Estimates, from a fitted model

# ML-estimated Debye temperature θ_D [K]; ML-estimated bulk modulus [GPa]; ML-estimated volume per atom [Å³]; ML-estimated melting point [kelvin]; ML-estimated thermal conductivity [W/(cm K)]
Zr4Ho3Si12 | 478, 116, 17.7, 1900, 0.20
Al1.4Ga1.6Ni2 | 466, 135, 13.7, 1400, 0.79
NaP2Ge2 | 314, 39.8, 22, 960, 0.043
Cs4P3 | 129, 14.6, 38, 820, 0.0065
PdBiS | 195, 85, 21, 1000, 0.068
AsSb2Te2 | 183, 40.0, 29, 770, 0.0072
N3S0.9Y0.1 | 228, 12.0, 16.6, 420, 0.036
CuGaCdSe3 | 224, 61, 24, 1200, 0.018